Within ML-DFT (r2SCAN), Na3Y3PaS8 (R-3m) (at 300 K) is found to have a monoisotopic lattice thermal conductivity of 2.60 W/(m K). Within ML-r2SCAN+rVV10, monoclinic Si₃₆H₁₁I₁₁BrCl (No. 4) is found to have an electron effective mass m* of 0.69 m₀. Within ML-DFT (r2SCAN), amorphous Ni-Ca (24 at.% Ca, balance Ni) (remark: a learned potential made the glass) is found to have a mass per unit volume of 5.96 g/cm^3. amorphous aluminum hafnium zirconium oxide (Hf/(Al+Hf+Zr) = 0.37, Zr/(Al+Hf+Zr) = 0.18) was studied in ML-DFT (r2SCAN) (remark: a learned potential made the glass), where its static relative permittivity equals 15.4.